- rubidium cesium iron fluoride (Rb2CsFeF6) (Fm-3m): ML-r2SCAN+U predicted volume deformation potential of the minimum direct band gap 0.5 eV
- strontium tin oxide (Sr3Sn2O7) (I4/mmm): ML-DFT (r2SCAN) predicted volume deformation potential of the minimum direct band gap -10.2 eV
- Ca2YNaSe4 (P2/m): ML-r2SCAN+rVV10 predicted volume deformation potential of the minimum direct band gap 2.1 eV
- strontium lanthanum copper nitride (SrLaCuN2) (P-3m1): ML-DFT (r2SCAN) predicted volume deformation potential of the minimum direct band gap 0.6 eV
- C16H30I4O2S2 (P-1): ML-r2SCAN+rVV10 predicted volume deformation potential of the minimum direct band gap 0.3 eV
- F2H8O2Si10 (P-1): ML-r2SCAN+rVV10 predicted volume deformation potential of the minimum direct band gap 1.3 eV
- sodium cobalt sulfide (Na4CoS3) (Cc): ML-r2SCAN+U predicted volume deformation potential of the minimum direct band gap 0.8 eV
- hafnium vanadium fluoride (Hf3VF15) (R-3c): ML-r2SCAN+U predicted volume deformation potential of the minimum direct band gap 0.4 eV
- C22H28CoN2O10 (P-1): ML-r2SCAN+rVV10 predicted volume deformation potential of the minimum direct band gap 0.8 eV
- strontium calcium hafnium fluoride (SrCaHfF8) (P21): ML-DFT (r2SCAN) predicted volume deformation potential of the minimum direct band gap -2.1 eV
- potassium palladium fluoride (K2PdF6) (P63mc): ML-r2SCAN+U predicted volume deformation potential of the minimum direct band gap 0.1 eV
- SrSn2Te3 (P-3m1): ML-r2SCAN+rVV10 predicted volume deformation potential of the minimum direct band gap 1.7 eV
- Mn3SrRhO6 (R-3c): ML-DFT (r2SCAN) predicted volume deformation potential of the minimum direct band gap -0.7 eV
- C5H9Br3O2 (P21/m): ML-DFT (r2SCAN) predicted volume deformation potential of the minimum direct band gap 0.2 eV
- CoO6TeV (C2/c): ML-r2SCAN+U predicted volume deformation potential of the minimum direct band gap 1.7 eV
- AgGaO4Si (I-4): ML-DFT (r2SCAN) predicted volume deformation potential of the minimum direct band gap 0.1 eV